Estimates for ideal, clean interfaces

film of Cu(100) [Fm3̄m] on Mg₃Sb₂(0001) [P3̄m1]
functional: ML-r²SCAN+rVV10
remark: this method failed a lab check: work of separation
ideal work of separation (W_sep): 1.6 J m⁻²

film of FePt(100) [P4/mmm] on BaAg₂(011) [Imma]
functional: ML-r²SCAN+rVV10
ideal work of separation (W_sep): 2 J m⁻²